According to ML-r²SCAN+rVV10, non-crystalline Hf25.4Zr5.4Al3O66.2 (remark: a learned potential made the glass) has an average bond distance of 2.09 Å.
According to ML-r2SCAN, amorphous Fe50W26B24 (remark: a learned potential made the glass) has an average bond distance of 2.53 Å.
At the ML-r²SCAN+rVV10 level, non-crystalline Si19.4Y8.8Zr8.4O52.6N10.8 (remark: a learned potential made the glass) shows an average bond distance of 2.00 Å.
According to ML-r²SCAN+rVV10, amorphous Al50Hf19Nb17Zr14 oxide (remark: a learned potential made the glass) has an average bond distance of 1.96 Å.
According to ML-r²SCAN+rVV10, non-crystalline Si16.5Ca13Y9.8O60.7 (remark: a learned potential made the glass) has an average bond distance of 2.13 Å.
According to ML-r²SCAN+rVV10, amorphous Ti61Ba29Hf10 oxide (remark: a learned potential made the glass) has an average bond distance of 2.28 Å.
At the ML-r²SCAN+rVV10 level, amorphous Hf31Nb30Mo21Ca18 oxide (remark: a learned potential made the glass) shows an average bond distance of 2.08 Å.
According to ML-r²SCAN+rVV10, non-crystalline aluminum-carbon-oxygen-hydrogen (75 at.% Al, 9 at.% C, 6 at.% O and 10 at.% H, density 2.249 g/cm³) (remark: a learned potential made the glass) has an average bond distance of 2.24 Å.
At the ML-r2SCAN level, non-crystalline iron-cobalt-boron-phosphorus (50 at.% Fe, 7 at.% Co, 28 at.% B and 15 at.% P) (remark: a learned potential made the glass) shows an average bond distance of 2.37 Å.
According to ML-r²SCAN+rVV10, amorphous Fe50La26Sr24 oxide (remark: a learned potential made the glass) has an average bond distance of 2.33 Å.
According to ML-r²SCAN+rVV10, non-crystalline hafnium-antimony-tellurium (17 at.% Hf, 8 at.% Sb and 75 at.% Te) (remark: a learned potential made the glass) has an average bond distance of 2.80 Å.
At the ML-r²SCAN+rVV10 level, amorphous B55Hf45 oxide (remark: a learned potential made the glass) shows an average bond distance of 1.85 Å.